Surrogate-model predictions

polar orthorhombic HfO2, Ti substituting for Hf in the first coordination shell of one Re atom in place of a host Hf atom by estimated HSE06 → energy lowering upon pairing, Re_Hf(+3) + Ti_Hf(+1) → Re_Hf–Ti_Hf(+4) -0.2 eV
diamond cubic Si in Fd-3m, substitutional Pd on the Si sublattice beside B in place of one Si atom by surrogate HSE06 → binding energy (positive if they attract) (between neutral defects) 0.8 eV
wurtzite AlN in P63mc, single N interstitial directly beside one C atom in an interstitial position by ML-HSE06 → reaction energy gain for C_i(0) + N_i(-1) → C_i–N_i(-1) 2.03 eV
hexagonal La2O3 in P-3m1, one Ga atom in place of a host La atom and Te occupying one O site side by side by estimated HSE06 (remark: shallow levels aren't counted) → transition level above valence band (+8/+6) 0.27 eV
α-Al2O3, nearest-neighbour configuration of the Zr-on-Al substitution and the Re_Al substitutional defect by ML-estimated HSE06 (remark: shallow levels aren't counted) → transition level above valence band (-2/-3) 7.81 eV
β-Si3N4, Sn substituting for Si with the H_i defect as its nearest neighbour by surrogate HSE06 → fixed-charge binding energy (q = +1) 0.1 eV
4H-SiC, interstitial Re [0] by ML-HSE06 → migration barrier 2.01 eV
rutile GeO2 in P42/mnm, germanium vacancy beside a V_Ge vacancy by estimated HSE06 → complex binding energy for total charge 0 1.62 eV
wurtzite GaN in P63mc, complex of sulfur replacing a nitrogen atom and the gallium vacancy by ML-predicted HSE06 → neutral complex dissociation energy 4.02 eV
monoclinic ZrO2, Si at a Zr site paired with a Mn_i interstitial by estimated HSE06 (remark: shallow levels aren't counted) → location of ε(+3/+2) above the valence band edge 2.06 eV
anatase TiO2, nearest-neighbour pair of the C_O substitutional defect and one Ta atom in place of a host Ti atom by estimated HSE06 → pair binding energy (C_O(+6) + Ta_Ti(+1) → C_O–Ta_Ti(+7)) -0.56 eV
diamond, N on the C site next to a Si_C substitution by surrogate HSE06 → charge-neutral pair binding energy 1 eV
GaP in F-43m, vacancy-mediated carbon diffusion, zinc-blende, on P's site, paired with a vacancy of P, charge +2 by surrogate HSE06 → migration barrier 2.51 eV
zinc-blende CdTe in F-43m, complex of Al at a site normally held by Cd and Cl occupying one Te site at nearest-neighbour separation by ML-HSE06 → binding energy of the complex formed via Al_Cd(+1) + Cl_Te(+1) → Al_Cd–Cl_Te(+2) -0.28 eV
low quartz (silicon dioxide), Cu in an interstitial position neighboring vanadium in an interstitial position by ML-HSE06 → binding energy of the complex for Fermi energy at the valence band edge (positive = bound) -2.08 eV
rhombohedral LaAlO3 in R-3c, single W atom replacing Al and La at a site normally held by Al on neighbouring sites by surrogate HSE06 → binding energy (attraction positive) for La_Al(0) + W_Al(+1) → La_Al–W_Al(+1) 0.11 eV
Hf0.5Zr0.5O2 in hafnia's polar orthorhombic form, with Hf and Zr in alternate (001) planes, Li on Zr's site next to Li on Zr's site by ML-estimated HSE06 → binding energy of the pair in charge state -6 -1.12 eV
bixbyite In2O3, Ag on the In site next to a Ge atom occupying an In site by estimated HSE06 (remark: shallow levels aren't counted) → ε(0/-1) above the valence band maximum 1.17 eV
Ge in Fd-3m, W migration by the interstitial mechanism, diamond-cubic, charge +3 by estimated r2SCAN → migration barrier 1.39 eV
MgO in Fm-3m, complex of a Se atom occupying an O site and a F interstitial by surrogate HSE06 → binding energy with the Fermi level at mid-gap 0.35 eV